Machine-learning estimates, not calculations

crystal  theory  remark  work of separation [J/m²]
Ag3PSe4(110) [Pmn21] covered by TiSi2(010) [Cmcm]  ML-r2SCAN+rVV10  this method failed a lab check: work of separation  1.7
MgS(100) [Fm-3m] covered by CuCl(100) [F-43m]  ML-r2SCAN+rVV10  -  0.67
MgPd(110) [Pm-3m] covered by Ir(110) [Fm-3m]  ML-r2SCAN+rVV10  -  3.77
Cu2CdSnTe4(101) [I-42m] covered by InSb(110) [F-43m]  ML-r2SCAN+rVV10  -  0.74
KNbO3(100) [Amm2] covered by Pt(110) [Fm-3m]  ML-r2SCAN+rVV10  this method failed a lab check: work of separation  0.66
Fd-3m Si(100) on I-42m Cu2HgGeS4(001)  ML-r2SCAN+rVV10  -  1.25
Co(0001) on GaPO4(01−12) (berlinite structure)  ML-r2SCAN+rVV10  this method failed a lab check: a work of adhesion's change between two substrates  1.37
NdSe2(100) [P21/c] covered by PaAs(100) [Fm-3m]  ML-r2SCAN+rVV10  this method failed a lab check: work of separation  1.79
ZrRh3(110) [Pm-3m] covered by Na(110) [Im-3m]  ML-r2SCAN+rVV10  -  1.62
RbTbSe2(10-14) [R-3m] covered by Nb(110) [Im-3m]  ML-r2SCAN+rVV10  this method failed a lab check: work of separation  1.28
I4/mcm Hf2Si(211) on Cmcm CrB(010)  ML-r2SCAN+rVV10  -  4.81
NaF(100) [Fm-3m] covered by BaSnF6(10-10) [R-3]  ML-r2SCAN+rVV10  -  0.3